Estimated by a model fitted to DFT

compound	functional	remark	W_sep [J m-2]
trigonal Ti₆O (101̄0) grown on cubic ScB₁₂ (111)	ML-r2SCAN+rVV10	-	7.23
hexagonal Pr (0001) grown on cubic Si (100)	ML-r2SCAN+rVV10	this method failed a lab check: work of separation	2.78
L12 VIr₃ (110) grown on post-perovskite CaPtO₃ (110)	ML-r2SCAN+rVV10	this method failed a lab check: work of separation	4.55
Fm-3m Rh2P(100) on Pnma Bi2S3(100)	ML-r2SCAN+rVV10	this method failed a lab check: work of separation	1.99
rhombohedral HgIn (011̄2) grown on tetragonal SnO₂ (101)	ML-r2SCAN+rVV10	this method failed a lab check: work of separation	1.26
tetragonal V₃B₂ (100) grown on bcc Cr (110)	ML-r2SCAN+rVV10	-	5.09
hcp Lu (0001) grown on tetragonal Ti₂N (110)	ML-r2SCAN+rVV10	-	3.43
R-3m Sb(0001) on Pm-3m LuPd(110)	ML-r2SCAN+rVV10	-	1.41
orthorhombic ScSi (010) grown on cubic ScS (100)	ML-r2SCAN+rVV10	-	0.96
cubic Rb₂O (110) grown on cubic Li₃Sb (110)	ML-r2SCAN+rVV10	-	1
Pt (001)/Sc-terminated aluminium diboride-structured ScB₂ (0001)	ML-r2SCAN+rVV10	this method has passed no lab check, and failed one on pairs that react	6.11
bcc Ta (111) grown on L10 MnPt (110)	ML-r2SCAN+rVV10	-	4.22